# ML estimates for materials that may not exist (not calculations)

When trigonal Al<sub>3</sub>F<sub>17</sub>LiSrTl (space group #163) is calculated with ML-DFT (r2SCAN), the ab-plane effective electron mass is 3.4 m_0.

When tetragonal Ca<sub>2</sub>GdO<sub>6</sub>Sb (space group #115) is calculated with ML-DFT (r2SCAN), the ab-plane effective electron mass is 0.57 m_0.

We ran ML-r²SCAN+U on tetragonal MoO<sub>12</sub>Se<sub>2</sub>SrZn<sub>2</sub> (space group #82) and found that its ab-plane effective electron mass is 1.42 m_0.

When tetragonal As<sub>2</sub>KRbSr<sub>2</sub> (space group #99) is calculated with ML-r²SCAN+rVV10, the ab-plane effective electron mass is 0.235 m_0.

We ran ML-DFT (r2SCAN) on rhombohedral AsLaO<sub>6</sub>Sr<sub>2</sub> (space group #148) and found that its ab-plane effective electron mass is 0.79 m_0.

When tetragonal F<sub>8</sub>MoTl<sub>3</sub> (space group #121) is calculated with ML-r²SCAN+U, the ab-plane effective electron mass is 1.41 m_0.

When tetragonal Bi<sub>4</sub>F<sub>4</sub>MgMn<sub>3</sub>Rb<sub>4</sub> (space group #129) is calculated with ML-r²SCAN+rVV10, the ab-plane effective electron mass is 0.99 m_0.

When RbCeTe2 (space group R-3m) is calculated with ML-r²SCAN+rVV10, the ab-plane effective electron mass is 17.3 m_0.

We ran ML-r²SCAN+rVV10 on tetragonal Cs<sub>2</sub>F<sub>5</sub>LiPd (space group #123) and found that its ab-plane effective electron mass is 9.2 m_0.

When hexagonal AsCsZn (space group #187) is calculated with ML-r²SCAN+rVV10, the ab-plane effective electron mass is 0.089 m_0.

When trigonal BaO<sub>16</sub>P<sub>4</sub>RaSr<sub>4</sub> (space group #164) is calculated with ML-DFT (r2SCAN), the ab-plane effective electron mass is 0.52 m_0.

We ran ML-DFT (r2SCAN) on trigonal Al<sub>3</sub>As<sub>4</sub>LaOZn (space group #156) and found that its ab-plane effective electron mass is 0.31 m_0.

When rhombohedral CCl<sub>6</sub>GeRb<sub>2</sub> (space group #146) is calculated with ML-r²SCAN+rVV10, the ab-plane effective electron mass is 1.09 m_0.

We ran ML-DFT (r2SCAN) on rhombohedral ClF<sub>6</sub>Na (space group #148) and found that its ab-plane effective electron mass is 6.7 m_0.

We ran ML-r²SCAN+rVV10 on Ga4AlAs5 (space group R3m) and found that its ab-plane effective electron mass is 0.075 m_0.

We ran ML-DFT (r2SCAN) on BaScS2F (space group P4/mmm) and found that its ab-plane effective electron mass is 0.35 m_0.

We ran ML-r²SCAN+rVV10 on tetragonal Br<sub>4</sub>ClCs<sub>2</sub>F<sub>3</sub>Mo (space group #139) and found that its ab-plane effective electron mass is 3.3 m_0.

We ran ML-DFT (r2SCAN) on trigonal Al<sub>2</sub>MoO<sub>9</sub>Sr<sub>3</sub> (space group #164) and found that its ab-plane effective electron mass is 1.45 m_0.

We ran ML-DFT (r2SCAN) on rhombohedral B<sub>2</sub>BiO<sub>6</sub>Sc (space group #148) and found that its ab-plane effective electron mass is 1.17 m_0.

We ran ML-DFT (r2SCAN) on tetragonal CeLiOTe (space group #129) and found that its ab-plane effective electron mass is 5.1 m_0.

We ran ML-r²SCAN+U on Cr2SnMnO6 (space group P312) and found that its ab-plane effective electron mass is 0.97 m_0.

When Rb3Ru2I9 (space group P63/mmc) is calculated with ML-r²SCAN+rVV10, the ab-plane effective electron mass is 4.0 m_0.

We ran ML-DFT (r2SCAN) on SrHg2F6 (space group P-31m) and found that its ab-plane effective electron mass is 0.54 m_0.

We ran ML-r²SCAN+rVV10 on tetragonal Ag<sub>3</sub>Bi<sub>3</sub>Br<sub>22</sub>Hg<sub>2</sub>Rb<sub>6</sub> (space group #87) and found that its ab-plane effective electron mass is 0.65 m_0.